Machine-learning estimates, not calculations

B on Ca's site next to interstitial H in CaF2 [Fm-3m] was studied in surrogate HSE06 hybrid DFT, where its binding energy E_b (energy cost of separating the pair) for B_{Ca}[-] + Hᵢ[-] -> (B_{Ca}–Hᵢ)[2-] equals 1.5 eV. Within ML-estimated HSE06 hybrid DFT, F at a substitutional site adjacent to a F interstitial (F_{Ge}–Fᵢ) in diamond-cubic Ge [Fd-3m] is found to have a binding energy E_b (energy cost of separating the pair) for F_{Ge}[+] + Fᵢ[-] -> (F_{Ge}–Fᵢ)[0] of 1.86 eV. Within ML-HSE06 hybrid DFT, interstitial Cu next to interstitial H in diamond cubic Si [Fd-3m] is found to have a binding energy E_b (energy cost of separating the pair) for neutral pair from neutral constituents of 1.68 eV. Hf-site Mg adjacent to Hf-site P (Mg_{Hf}–P_{Hf}) in m-HfO₂ was studied in ML-predicted HSE06 hybrid DFT, where its binding energy E_b (energy cost of separating the pair) for Fermi level at the host's own trapped hole's level equals 0.43 eV. Within estimated HSE06 hybrid DFT, Si-site Al adjacent to O-site S (Al_{Si}–S_{O}) in orthorhombic Si₂N₂O [Cmc2₁] is found to have a binding energy E_b (energy cost of separating the pair) for Al_{Si}[-] + S_{O}[+] -> (Al_{Si}–S_{O})[0] of 1.27 eV. Within ML-estimated HSE06 hybrid DFT, Si-site B adjacent to Si-site Zn (B_{Si}–Zn_{Si}) in alpha-quartz SiO₂ [P3₂21] is found to have a binding energy E_b (energy cost of separating the pair) for neutral pair from neutral constituents of 1.55 eV. As-site S adjacent to Ga-site Sc (S_{As}–Sc_{Ga}) in zinc-blende GaAs [F-43m] was studied in estimated HSE06 hybrid DFT, where its binding energy E_b (energy cost of separating the pair) for S_{As}[+] + Sc_{Ga}[0] -> (S_{As}–Sc_{Ga})[+] equals 0.28 eV. Within ML-predicted HSE06 hybrid DFT, N on O's site next to interstitial Na in bixbyite In2O3 [Ia-3] is found to have a binding energy E_b (energy cost of separating the pair) for neutral pair from neutral constituents of 1.17 eV. Within estimated HSE06 hybrid DFT, B on Al's site next to Hf on Al's site in α-Al2O3 [R-3c] is found to have a binding energy E_b (energy cost of separating the pair) for B_{Al}[2-] + Hf_{Al}[-] -> (B_{Al}–Hf_{Al})[3-] of 2 eV. La-site Be adjacent to a Cl interstitial (Be_{La}–Clᵢ) in rhombohedral LaAlO₃ [R-3c] was studied in ML-estimated HSE06 hybrid DFT, where its binding energy E_b (energy cost of separating the pair) for Be_{La}[-] + Clᵢ[-] -> (Be_{La}–Clᵢ)[2-] equals 1.27 eV. Within ML-HSE06 hybrid DFT, C-site Al adjacent to a H interstitial (Al_{C}–Hᵢ) in 4H-SiC [P6₃mc] is found to have a binding energy E_b (energy cost of separating the pair) for Al_{C}[0] + Hᵢ[+] -> (Al_{C}–Hᵢ)[+] of 1.11 eV. Within ML-predicted HSE06 hybrid DFT, Si-site Cd adjacent to a Na interstitial (Cd_{Si}–Naᵢ) in beta-Si₃N₄ is found to have a binding energy E_b (energy cost of separating the pair) for Cd_{Si}[-] + Naᵢ[+] -> (Cd_{Si}–Naᵢ)[0] of 1 eV. Ga-site Mg adjacent to Ga-site Sr (Mg_{Ga}–Sr_{Ga}) in wurtzite GaN [P6₃mc] was studied in surrogate HSE06 hybrid DFT, where its binding energy E_b (energy cost of separating the pair) for Mg_{Ga}[-] + Sr_{Ga}[0] -> (Mg_{Ga}–Sr_{Ga})[-] equals 0.29 eV. Ga-site Na adjacent to Ga-site Re (Na_{Ga}–Re_{Ga}) in beta-Ga₂O₃ [C2/m] was studied in ML-predicted HSE06 hybrid DFT, where its binding energy E_b (energy cost of separating the pair) for Na_{Ga}[2-] + Re_{Ga}[3+] -> (Na_{Ga}–Re_{Ga})[+] equals 2.45 eV. La-site Al adjacent to La-site Mn (Al_{La}–Mn_{La}) in hexagonal La₂O₃ [P-3m1] was studied in ML-estimated HSE06 hybrid DFT, where its binding energy E_b (energy cost of separating the pair) for Al_{La}[0] + Mn_{La}[+] -> (Al_{La}–Mn_{La})[+] equals 0.28 eV. Within estimated HSE06 hybrid DFT, Br on C's site next to Mg on C's site in C [Fd-3m] is found to have a binding energy E_b (energy cost of separating the pair) for E_F at the CBM of 1.97 eV. Zn-site Al adjacent to Ga-site Y (Al_{Zn}–Y_{Ga}) in monoclinic InGaZnO₄ [P2/m] (atomically ordered alloy) was studied in surrogate HSE06 hybrid DFT, where its binding energy E_b (energy cost of separating the pair) for Al_{Zn}[+] + Y_{Ga}[0] -> (Al_{Zn}–Y_{Ga})[+] equals 0.07 eV. Within ML-estimated HSE06 hybrid DFT, O-site S adjacent to O-site Si (S_{O}–Si_{O}) in alpha-quartz GeO₂ [P3₁21] is found to have a binding energy E_b (energy cost of separating the pair) for Fermi level at the host's own trapped hole's level of -1.56 eV. Hf-site Al adjacent to O-site S (Al_{Hf}–S_{O}) in zircon-type HfSiO₄ was studied in ML-HSE06 hybrid DFT, where its binding energy E_b (energy cost of separating the pair) for neutral pair from neutral constituents equals 2.17 eV. Zr-site Ni adjacent to a Be interstitial (Ni_{Zr}–Beᵢ) in monoclinic ZrO₂ [P2₁/c] was studied in ML-HSE06 hybrid DFT, where its binding energy E_b (energy cost of separating the pair) for Ni_{Zr}[2-] + Beᵢ[2+] -> (Ni_{Zr}–Beᵢ)[0] equals 1.84 eV. Within surrogate HSE06 hybrid DFT, Li on In's site next to interstitial C in CuAu-I ordered InGaAs2 [P-4m2] (an ordered alloy) is found to have a binding energy E_b (energy cost of separating the pair) for Li_{In}[2-] + Cᵢ[2+] -> (Li_{In}–Cᵢ)[0] of 2.12 eV. B-site Cd adjacent to B-site In (Cd_{B}–In_{B}) in zinc-blende BN was studied in ML-estimated HSE06 hybrid DFT, where its binding energy E_b (energy cost of separating the pair) for Cd_{B}[0] + In_{B}[0] -> (Cd_{B}–In_{B})[0] equals 0.13 eV. Sc on Ti's site next to Ta on Ti's site in rutile TiO2 [P42/mnm] was studied in ML-estimated HSE06 hybrid DFT, where its binding energy E_b (energy cost of separating the pair) for Sc_{Ti}[-] + Ta_{Ti}[0] -> (Sc_{Ti}–Ta_{Ti})[-] equals 0.03 eV. A Cl interstitial adjacent to a N interstitial (Clᵢ–Nᵢ) in cassiterite (SnO₂) was studied in surrogate HSE06 hybrid DFT, where its binding energy E_b (energy cost of separating the pair) for Clᵢ[+] + Nᵢ[+] -> (Clᵢ–Nᵢ)[2+] equals 0.28 eV.